| formula | symmetry | system | functional | remark | result |
|---|---|---|---|---|---|
| Au$_{12}$Ga$_{4}$ScY | P$\bar{3}$m1, #164 | - | ML-r2SCAN meta-GGA | - | bulk modulus 116 GPa |
| amorphous Sb24Nb14Te50S12 | - | - | an ML model of a learned potential | - | density 5.46 g/cm³ |
| AgMg2InTe4 | I-42m | In vacancy | ML-r²SCAN+rVV10 with HSE06 band edges | further charges may be stable | transition level above valence band (0/-1) 0.86 eV |
| HfIn$_{3}$La$_{2}$(02$\bar{2}$1) surface | R$\bar{3}$m, #166 | - | an ML model of the study of adsorption in HSE06 (starting from r²SCAN's structures) | - | adsorption energy of OH by HSE06 -2.05 eV |
| hexagonal BN(0001)/cubic SrTe(100) heterostructure, lattice match 2 | - | - | ML-r²SCAN+rVV10 with HSE06 band edges | - | valence offset (film less substrate) -2.38 eV |
| tetragonal KN$_{3}$(100)/cubic CdSe(111)A heterostructure | - | - | ML-r²SCAN+rVV10 with HSE06 band edges | - | valence offset (film less substrate) -1.12 eV |
| MoPt$_{2}$Si$_{3}$ contact on BAs(110) | - | - | ML-r²SCAN with HSE06 band edges | this method failed a lab check | electron barrier 1.54 eV |
| Au$_{3}$La | Pm$\bar{3}$m, #221 | - | ML-DFT-LDA | - | shear modulus 21.3 GPa |
| tetragonal Pd$_{4}$S(001)/cubic TiPtSn(100) interface | - | - | ML-r²SCAN+rVV10 | this method failed a lab check | work of separation 3.49 J/m² |
| O$_{8}$SrV$_{2}$Zr | R3m, #160 | vanadium on the Zr site | ML-DD-RSH-CAM | further charges may be stable | transition level above valence band (0/-1) 2.86 eV |
| BrNa$_{6}$O$_{5}$P | F$\bar{4}$3m, #216 | - | ML-HSE06 hybrid DFT | - | estimated band gap 4.02 eV |
| bilayer MnSeS | - | - | ML-r²SCAN+rVV10 | this method failed a lab check | work of separation 0.310 J/m² |